These calculated values have been blurred a little, so none is exact

approximate HSE06 gives C on S's site next to a vacancy of S in 2H-WS2 (space group P63/mmc) a (0/1-) charge transition level above the VBM of 0.95 eV.